{"compound": "rhombohedral Al3 Fe1 Lu2(11-20) surface", "space_group": "R-3m", "method": "ML-DFT-r2SCAN", "work function [eV]": 4.01}
{"compound": "In0.625Al0.3125Ga0.0625Sb/GaSb interface, (001) orientation, at the in-plane lattice constant of GaSb", "method": "ML-HSE06+SOC", "remark": "this method failed a lab check", "electron barrier from the first layer into the second [eV]": -0.18}
{"compound": "a-Sb–Se–S (16 at.% Sb, 36 at.% Se and 48 at.% S)", "method": "ML-DFT-HSE06", "remark": "a learned potential made the glass", "estimated gap without tail states [eV]": 1.95}
{"compound": "monoclinic C6H5Zn2N5", "space_group": "P21/c", "method": "ML-r2SCAN+rVV10", "hole mass [m_e]": 6.6}
{"compound": "GaSb(100)–CaPb3 interface", "method": "ML-r2SCAN with HSE06 band edges", "remark": "this method failed a lab check", "electron barrier [eV]": 0.12}
{"compound": "AgTaO3/Sr0.5Pb0.5ZrO3 interface, (001) orientation, at the in-plane lattice constant of Sr0.5Pb0.5Sn0.75Ti0.25O3", "method": "an ML model of a dielectric-dependent hybrid+SOC", "remark": "this method failed a lab check", "hole barrier from the first layer into the second [eV]": -0.39}
{"compound": "MgS0.75Te0.25/In0.375Al0.375Ga0.25As on GaAs(001)", "method": "ML-HSE06+SOC", "remark": "this method failed a lab check", "electron barrier from the first layer into the second [eV]": -0.46}
{"compound": "TmYO2BrF", "space_group": "P3m1", "system": "temperature: 300", "method": "ML-r2SCAN+D4", "mean lattice thermal conductivity with one isotope of each element at 300 K by the Boltzmann equation in r2SCAN [W/(m K)]": 10.3}
{"compound": "monolayer MoSi2N4 on Cu(111)", "method": "ML-r2SCAN+rVV10", "unrelaxed work of separation [J/m²]": 0.44}
{"compound": "orthorhombic Na1 S7 V2 Zn1", "space_group": "Pnma", "method": "ML-DD-r2SCANH with spin-orbit coupling", "estimated band gap [eV]": 1.70}
{"compound": "orthorhombic Ra1 Te3", "space_group": "Cmc21", "method": "ML-r2SCAN+rVV10", "bulk modulus [GPa]": 24.1}
{"compound": "TbMg(100) contact on La3TaO7(001)", "method": "ML-r2SCAN+rVV10 with HSE06 band edges", "remark": "this method failed a lab check; 4f levels left out", "electron barrier [eV]": 0.63}
{"compound": "orthorhombic Co1 Cu1 Rh1 V1(111) surface", "space_group": "Pmmm", "method": "ML-DFT-r2SCAN", "work function [eV]": 4.86}
{"compound": "ZnWO4(010) on top of CaMg2N2(0001)", "method": "ML-r2SCAN+rVV10 with HSE06 band edges", "valence offset (film less substrate) [eV]": -3.45}
{"compound": "Ca3Au7Si4", "space_group": "C2/m", "system": "(11-1) surface", "method": "ML-DFT-r2SCAN", "work function [eV]": 3.81}
{"compound": "rhombohedral Nd2 Ni1 O6 Zr1", "space_group": "R3", "method": "ML-DFT-HSE06", "static dielectric constant": 22.5}
{"compound": "rhombohedral K3 La3 O8 Pu1", "space_group": "R-3m", "system": "neutral K vacancy, K-rich regime", "method": "ML-DFT-r2SCAN", "formation energy [eV]": 2.87}
{"compound": "InAsP (P fraction 0.5625)/AlAsP (P fraction 0.375) interface, (001) orientation, at the in-plane lattice constant of InP", "method": "ML-HSE06+SOC", "remark": "this method failed a lab check", "electron barrier from the first layer into the second [eV]": 0.36}
{"compound": "Mo2C(010) on top of Bi2Al4O9(001)", "method": "ML-r2SCAN+rVV10", "remark": "this method failed a lab check", "work of separation [J/m²]": 1.80}
{"compound": "SrLi4LaNi2Rh2", "space_group": "P1", "method": "ML-DFT-r2SCAN", "plasma frequency [eV]": 2.52}
{"compound": "Hf3AlN(010) contact on BaMg2Sb2(10-11)", "method": "ML-r2SCAN+rVV10 with HSE06 band edges", "remark": "this method failed a lab check", "electron barrier [eV]": 0.09}
{"compound": "Pb solute in Ti at 550 K", "method": "ML-DFT-r2SCAN", "free energy of segregation to grain boundaries [eV]": -0.35}
{"compound": "orthorhombic Pd3 Rh3 Ti2", "space_group": "Pmmm", "method": "ML-DFT-r2SCAN", "estimated band gap [eV]": 0.00}
{"compound": "monoclinic Mn1 O2 S1", "space_group": "C2", "method": "ML-r2SCAN+U+rVV10", "hole mass [m_e]": 2.35}